Estimates from a network trained on simulations for materials that may not exist (not calculations)

compound, space group, case, functional, adsorption energy E_ads of H at the HSE06 level [eV]
Bi₂Sb₄Se₁₅Sn₆, "P-3, no. 147", (0001) surface plane, an ML model of the study of adsorption in HSE06 (starting from r2SCAN's structures), 0.91